A fitted model's guesses for materials that may not exist (not calculations).

[ML-r²SCAN] Be7Zn7F6 [P-3]: formation energy = -1.51 eV per atom